Estimated by a model fitted to DFT

Task: estimate the ML-estimated HSE06 result for the complex formed by a Re-on-Zn substitution and a Si-on-Zn substitution in wurtzite ZnO in P63mc, No. 186 (remark: shallow levels aren't counted).
Answer: transition level ε(5+/4+) measured from the VBM 0.55 eV

Q: What does ML-estimated HSE06 give for diffusion of interstitial N in rutile GeO2 (q=+3)?
A: The migration barrier is 1.61 eV.

Task: estimate the ML-HSE06 result for the complex formed by a Ga-on-Al substitution and a P-on-N substitution in 2H-AlN.
Answer: association energy for Ga(Al)[0] + P(N)[3+] → (Ga(Al)–P(N))[3+] (positive means attraction) 0.43 eV

Q: What does ML-predicted HSE06 give for the complex formed by an As-on-Ga substitution and a Fe-on-Ga substitution in zincblende GaP in F-43m, No. 216 (remark: shallow levels aren't counted)?
A: The transition level ε(+/0) measured from the VBM is 1.15 eV.

Q: What does surrogate HSE06 give for the complex formed by a Ge-on-Mo substitution and a N-on-S substitution in molybdenite (MoS2) in P63/mmc, No. 194 (remark: shallow levels aren't counted)?
A: The transition level ε(-/2-) measured from the VBM is 0.8 eV.

Task: estimate the surrogate r2SCAN result for diffusion of interstitial vanadium in diamond-cubic Ge (q=0).
Answer: migration barrier 0.93 eV

Task: estimate the estimated HSE06 result for the complex formed by Ag on a lattice site and Sn on a lattice site in Si-I (remark: shallow levels aren't counted).
Answer: transition level ε(0/-) measured from the VBM 0.77 eV

Task: estimate the surrogate HSE06 result for the complex formed by a Br-on-Te substitution and the N interstitial in cubic ZnTe.
Answer: association energy for Br(Te)[+] + N(i)[-] → (Br(Te)–N(i))[0] (positive means attraction) 0.84 eV

Q: What does ML-estimated HSE06 give for the complex formed by a Ga-on-As antisite and the Fe interstitial in ZB GaAs (remark: shallow levels aren't counted)?
A: The transition level ε(0/-) measured from the VBM is 0.64 eV.

Q: What does surrogate HSE06 give for the complex formed by an Ag-on-Hf substitution and a C-on-Hf substitution in m-HfO2 (remark: shallow levels aren't counted)?
A: The transition level ε(2+/+) measured down from the CBM is 5.32 eV.

Task: estimate the ML-r2SCAN result for diffusion of interstitial Mo in tetragonal ZrO2 (q=+3).
Answer: migration barrier 2.55 eV

Task: estimate the ML-HSE06 result for the complex formed by a Sn-on-Si substitution and a vacant N site in β-Si3N4 (remark: shallow levels aren't counted).
Answer: transition level ε(+/0) measured from the VBM 2.56 eV